Values estimated by a neural network for known or invented materials

Crystal; Symmetry; Theory; B0 [GPa]
Tb2Ir3Ge5; Ibam; ML-r2SCAN; 152
Na3Ag5Cl8; R-3m, No. 166; ML-r²SCAN+D4; 41.0